Formula  Symmetry  System  Theory  Remark  Result
monolayer MoTe2 on ZrN(100)  -  -  ML-r²SCAN+rVV10 with HSE06 band edges  this method failed a lab check  electron barrier 0.40 eV
silver cadmium magnesium oxide (AgCdMg2O6)  C2/m  -  ML-r²SCAN  -  bulk modulus 112 GPa
cadmium selenide (CdSe)  Fm-3m  -  ML-r²SCAN  -  bulk modulus 68 GPa
Ti4SnSbPd2  R-3  -  ML-r²SCAN  -  formation energy -0.51 eV per atom
Ba3P2Se8  P2_1/c  Sb atom occupying a Se lattice site (Sb_{Se}), under the most favorable growth conditions for the defect  ML-r²SCAN+rVV10 with HSE06 band edges  further charges may be stable  formation energy with Fermi level in mid gap 2.44 eV
hafnium zirconium carbide (Hf4ZrC4)  C2/m  (001)-oriented surface  ML-r²SCAN  -  surface energy 2.37 J/m²
Si2NiPt5W4(001) slab  P-4m2  -  ML-r²SCAN  -  work function 4.95 eV
PdGeO4  P2/m  -  ML-r²SCAN  -  electronic permittivity 8.6
manganese iron tantalum oxide (Mn2FeTaO6)  R3  (01-15)-oriented surface, from the bulk band edges  ML-HSE06  -  ionization potential 6.62 eV
Ta2N3F  Amm2  -  ML-r²SCAN  -  shear modulus 69 GPa
NiSb(10-11) (P6_3/mmc)/BN(0001) (P6_3/mmc)  -  -  ML-r²SCAN+rVV10 with HSE06 band edges  this method failed a lab check  electron barrier 2.46 eV
HfC(110) (rock salt structure) with a Rh(111) overlayer  -  -  ML-r²SCAN+rVV10  this method failed a lab check  work of separation 5.07 J/m²
La2Dy3NiPb3  P4mm  -  ML-r²SCAN  -  shear modulus 32.6 GPa
copper platinum gold oxide (CuPt2AuO6)  Cmmm  -  ML-r²SCAN+U  without LO-TO splitting  highest zone-center phonon frequency 710 cm⁻¹
radium gadolinium oxide (Ra3Gd4O9)  R-3m  Cl atom occupying an O lattice site (Cl_{O})  ML-r²SCAN with HSE06 band edges  further charges may be stable  transition level above valence band (+1/0) 4.29 eV
glassy In22.6Ge14.5O62.9  -  -  ML-r²SCAN+rVV10  a learned potential made the glass  Young's modulus 95 GPa
intermetallic YScIn4Pd6  P2_1/c  -  ML-r²SCAN  -  formation energy -0.76 eV per atom
SrHf4N6  C2/m  neutral N vacancy, N-rich  ML-r²SCAN  -  formation energy 3.48 eV
zinc gallium selenide (ZnGa2Se4)  I-42m  (001)-oriented surface  ML-r²SCAN+rVV10  -  ionization potential 5.68 eV
InP/In0.875Al0.125As0.875Sb0.125 heterojunction, coherently strained to (001)-oriented InAs  -  -  ML-HSE06 + spin-orbit coupling  this method failed a lab check  hole barrier from the first layer into the second -0.33 eV
praseodymium copper silicide (PrCuSi)  Immm  -  ML-r²SCAN  -  plasma frequency 2.87 eV
glassy Si33Zr1.4O59N6.6  -  -  ML-r²SCAN  a learned potential made the glass  static dielectric constant 4.46
intermetallic BaPdAu2  R-3m  -  ML-HSE06  -  predicted band gap 0.00 eV
Si3N4(10−10) (β-silicon nitride structure) with a Pb(111) overlayer  -  -  ML-r²SCAN+rVV10 with HSE06 band edges  -  electron barrier 3.60 eV